Surrogate-model predictions

Formula; Method; Remark; Interfacial work of separation [J/m2]
orthorhombic BaPd (010) on a tetragonal TaO2 (100) substrate; surrogate r²SCAN+rVV10; -; 1.03
TiSi2 (010) (Cmcm) on a cubic ZrIr3 (100) substrate; surrogate r²SCAN+rVV10; -; 5.47
interface between Mo (110) and NaCl (001) (rock salt type); surrogate r²SCAN+rVV10; this method failed a lab check: a work of adhesion's change between two substrates; 0.46
tetragonal Hf3Te2 (001) on a tetragonal ZnGeP2 (110) substrate; surrogate r²SCAN+rVV10; this method failed a lab check: work of separation; 0.36
Pm-3m ZrRh3(100) on Pm-3m TiIr3(111); surrogate r²SCAN+rVV10; -; 4.81
hexagonal Ru (0001) on a tetragonal Hf3Si2 (110) substrate; surrogate r²SCAN+rVV10; -; 5.27
face-centered cubic Ac (111) on a monoclinic CoGe (110) substrate; surrogate r²SCAN+rVV10; -; 2.81
tetragonal Ta3B2 (110) on an anti-ThCr2Si2-type Gd2BiO2 (103) substrate; surrogate r²SCAN+rVV10; -; 2.69
monoclinic Pd5B2 (100) on a rhombohedral SrSn2As2 (0001) substrate; surrogate r²SCAN+rVV10; -; 1.79
Pmmn TaNi3(100) on R-3m NaHF2(01-12); surrogate r²SCAN+rVV10; this method failed a lab check: work of separation; 0.81
hexagonal WC (10-11) on a hexagonal Pt2Si3 (10-10) substrate; surrogate r²SCAN+rVV10; -; 3.25
t-ZrO2 (001) on a cubic BaF2 (111) substrate; surrogate r²SCAN+rVV10; -; 1.34
P63/mcm Ti5Si3(10-10) on Pm-3m VTc(110); surrogate r²SCAN+rVV10; -; 5.49
cubic HfW2 (110) on a cubic pyrochlore Ca2Ta2O7 (110) substrate; surrogate r²SCAN+rVV10; this method failed a lab check: work of separation; 1.9
tetragonal Bi2O2Te (101) on a rhombohedral RbLuSe2 (11-20) substrate; surrogate r²SCAN+rVV10; -; 0.77
tetragonal CuAu (001) on a cubic Cu3Au (110) substrate; surrogate r²SCAN+rVV10; -; 3.41
Im-3m W(100) on Fd-3m YIr2(111); surrogate r²SCAN+rVV10; -; 4.61
cubic ZnS (100) on an orthorhombic perovskite YScO3 (100) substrate; surrogate r²SCAN+rVV10; -; 0.97
monoclinic TaAs2 (20-1) on a hexagonal VB2 (10-11) substrate; surrogate r²SCAN+rVV10; -; 2.17
rhombohedral LiPb (11-20) on an orthorhombic MoGe2 (101) substrate; surrogate r²SCAN+rVV10; -; 1.62
cubic PbSe (100) on a tetragonal Ba3TiS5 (001) substrate; surrogate r²SCAN+rVV10; -; 0.67
P-31c Ti3O(0001) on P63/mmc InSe(0001); surrogate r²SCAN+rVV10; this method failed a lab check: work of separation; 2.52
face-centered cubic Pt (110) on a SiO2 (100) (P4_12_12) substrate; surrogate r²SCAN+rVV10; this method failed a lab check: work of separation; 2.38
hexagonal Sr (10-10) on an orthorhombic NiSi (001) substrate; surrogate r²SCAN+rVV10; -; 2.07
rhombohedral RbLuO2 (0001) on a hexagonal CdSe (10-10) substrate; surrogate r²SCAN+rVV10; -; 0.28
body-centered cubic V (100) on an antifluorite Ir2P (110) substrate; surrogate r²SCAN+rVV10; -; 5.01
hexagonal YSi2 (11-20) on an orthorhombic YF3 (101) substrate; surrogate r²SCAN+rVV10; this method failed a lab check: work of separation; 0.64
hexagonal AlB2 (10-12) on a hexagonal MgB2 (10-10) substrate; surrogate r²SCAN+rVV10; -; 3.35
body-centered cubic V (110) on a TiSi2 (010) (Cmcm) substrate; surrogate r²SCAN+rVV10; -; 5.12
tetragonal TaMoN (001) on a C49 ZrSi2 (021) substrate; surrogate r²SCAN+rVV10; -; 1.59
NaCl-type PaN (100) on a cubic RbCl (100) substrate; surrogate r²SCAN+rVV10; this method failed a lab check: work of separation; 0.41
Pm-3m FeNi3(100) on I-42d AgInS2(101); surrogate r²SCAN+rVV10; this method failed a lab check: work of separation; 2.53